Rough figures, taken from calculations and perturbed at random.

At the approximate r2SCAN with HSE06 band edges level, the hole Schottky barrier for a LaPt2 contact to GaN(000-1) (remark: this method failed its lab check) is about 1.2 eV.
With exchange and correlation described by approximate r2SCAN with HSE06 band edges, the hole Schottky barrier for a C49-TiSi2 contact to Si(111), with Se segregated at the interface (remark: this method failed its lab check) is about 0.6 eV.
At the approximate r2SCAN with HSE06 band edges level, the hole Schottky barrier for an YGa2 contact to 6H-SiC(0001) (remark: this method failed its lab check) is about 1.81 eV.
The approximate r2SCAN with HSE06 band edges data give the hole Schottky barrier for a V3Sb contact to c-BN(110) (remark: this method failed its lab check) as 2.7 eV.
Within approximate r2SCAN+rVV10 with HSE06 band edges, the hole Schottky barrier for rhombohedral CaGa2As2(10-14) with a CuAu-type NbIr(110) overlayer (remark: this method failed a lab check: a barrier's change between two metals on one substrate) comes to -0.51 eV.
When PtSi on GaAs(001) (remark: this method failed a lab check: a barrier's change between two contacts on one III–V crystal; this method failed a lab check: a barrier's change between two nitrides or other such compounds on Si or Ge) is treated with approximate r2SCAN with HSE06 band edges, the hole Schottky barrier is about 0.3 eV.
The hole Schottky barrier obtained with approximate r2SCAN with HSE06 band edges for a RuAl contact to Cd2SeTe(110) (remark: this method failed a lab check: a barrier's change between two contacts on one III–V crystal; this method failed a lab check: a barrier's change between two nitrides or other such compounds on Si or Ge) is about 0.94 eV.
The predicted hole Schottky barrier for a TaN contact to AlGaN2(000-1) (remark: this method failed its lab check), using approximate r2SCAN with HSE06 band edges, is about 2.60 eV.
According to approximate r2SCAN+rVV10 with HSE06 band edges, the hole Schottky barrier for tetragonal InGaAs2(100) [zincblende (110)] with a fcc Cu(110) overlayer (remark: this method failed a lab check: a barrier's change between two metals on one substrate) equals about 0.89 eV.
The value we adopt for the approximate r2SCAN with HSE06 band edges hole Schottky barrier of a Ti2Pd contact to AlSb(110) (remark: this method failed its lab check) is about 0.64 eV.
Within approximate r2SCAN+rVV10 with HSE06 band edges, the hole Schottky barrier for orthorhombic ScAlN2(010) [wurtzite (10-10)] with a tetragonal MoSi2(001) overlayer (remark: this method failed a lab check: a barrier's change between two metals on one substrate) comes to 2.86 eV.
Density functional theory with approximate r2SCAN+rVV10 with HSE06 band edges puts the hole Schottky barrier for zircon GdVO4(110) with a rhombohedral NiS(11-20) overlayer (remark: this method failed a lab check: a barrier's change between two metals on one substrate; 4f levels left out) at about 3.69 eV.
Estimated hole Schottky barrier for orthorhombic PdSe2(001) with a fcc Cu(100) overlayer (remark: this method failed a lab check: a barrier's change between two metals on one substrate) (approximate r2SCAN+rVV10 with HSE06 band edges): 0.4 eV.
